Values estimated by a neural network for real and hypothetical materials

ML-HSE06 with spin-orbit coupling run on Ga₂BeC₂ (P3̄m1) finished: predicted band-gap energy = 1.23 eV
ML-HSE06 hybrid DFT run on CeC₂O₆ (Pbcn) finished: predicted band-gap energy = 2.80 eV